Formula  Space group  System  Theory  Remark  Transition level above valence band (+1/0) [eV]
BaAgPO4  Cmcm, no. 63  Ba_Ag center  ML-r2SCAN with HSE06 band edges  further charges may be stable  3.6
RbCdCl3  Pnma, no. 62  Cl_i center  ML-HSE  further charges may be stable  1.9
Si  Cmcm, no. 63  Te_Si center  ML-r2SCAN with HSE06 band edges  further charges may be stable  0.8
LuCuSe2  P3m1  Lu on Cu's site  ML-r2SCAN+rVV10 with HSE06 band edges  further charges may be stable  1.7
Pa3Rh3Sb4  I-43d  interstitial H  ML-DD-RSH-CAM  further charges may be stable  0.5
ZnGa2O4  Imma, no. 74  Cu_O center  ML-HSE  further charges may be stable  2.4
ScGaAl2O6  R3, no. 146  Vac_Sc center  ML-r2SCAN with HSE06 band edges  further charges may be stable  1.4
La3Cu3N4  I-43d, no. 220  vanadium at the Cu position  ML-r2SCAN+rVV10 with HSE06 band edges  further charges may be stable  1.1
Cs3IO5  Cmcm, no. 63  B_O center  ML-DD-RSH-CAM  further charges may be stable  4.0
CuGaO2  R-3m, no. 166  H_i center  ML-HSE  further charges may be stable  0.7
ordered In0.5Al0.5Sb  R3m, no. 160  Si_Al center  ML-r2SCAN+rVV10 with HSE06 band edges  further charges may be stable  1.0
C4H3BrO4  P-1  C vacancy  ML-HSE  further charges may be stable  0.4
PdGeS3  C2/m  Sb on Ge's site  ML-HSE  further charges may be stable  1.5
Sr2ZnBiP  P21/m, no. 11  H_i center  ML-r2SCAN+rVV10 with HSE06 band edges  further charges may be stable  0.1
Li8Sb2Se  Immm, no. 71  Sb_i center  ML-r2SCAN+rVV10 with HSE06 band edges  further charges may be stable  0.5
CaZrGeO5  P-1, no. 2  N_O center  ML-r2SCAN with HSE06 band edges  further charges may be stable  2.1
Sn3As4  P-43m, no. 215  Sn_i center  ML-r2SCAN with HSE06 band edges  further charges may be stable  0.7
CsRb3K2Sb2  P3m1, no. 156  Vac_Sb center  ML-r2SCAN with HSE06 band edges  further charges may be stable  1.0
GaN  P63mc, no. 186  B_Ga center  ML-r²SCAN  further charges may be stable  0.0
AlN  P63mc  Mn on Al's site  ML-HSE  further charges may be stable  1.4
Ce3AgSiS7  P-1, no. 2  S_i center  ML-r2SCAN with HSE06 band edges  further charges may be stable  0.6
ScNbO4  P2/c, no. 13  Hf_Sc center  ML-HSE  further charges may be stable  4.5
SrNiF6  R-3m, no. 166  Ho_Sr center  ML-r2SCAN with HSE06 band edges  further charges may be stable; 4f levels left out  2.2
Ca3N2  Ia-3  La on Ca's site  ML-r2SCAN with HSE06 band edges  further charges may be stable  2.1
Ca7GeN6  Pbcn, no. 60  N_i center  ML-HSE  further charges may be stable  1.2
Au2O3  Fdd2, no. 43  Er_Au center  ML-DD-RSH-CAM  further charges may be stable; 4f levels left out  0.8
IrSbTe  P213, no. 198  F_Te center  ML-r2SCAN with HSE06 band edges  further charges may be stable  1.1
Ba2AlRuO6  R-3m, no. 166  Al_Ru center  ML-HSE  further charges may be stable  0.4
CuGaSe2  I-42d, no. 122  Co_Cu center  ML-r2SCAN with HSE06 band edges  further charges may be stable  0.9
αII-VO(PO4)  -  Cl_O center  ML-r2SCAN+rVV10 with HSE06 band edges  further charges may be stable  1.7
MgHg2CdTe4  I-42m  Sc on Hg's site  ML-r2SCAN+rVV10 with HSE06 band edges  further charges may be stable  1.1
Na2W2O7  P-1  interstitial Na  ML-DD-RSH-CAM  further charges may be stable  5.5